Neural-network predictions for materials that may not exist:

ML-DFT (r2SCAN) run on Ba2Sc2Ga3 (C2/m) finished: plasma frequency ω_p = 2.07 eV
ML-r2SCAN+rVV10 with HSE06 band edges run on Tl(0001)/M′-fergusonite-structured YTaO₄(−111) finished: electron barrier height = 1.28 eV